## TiRe4Si [Cmmm]
ML-r²SCAN+rVV10 results
shear modulus: 151 GPa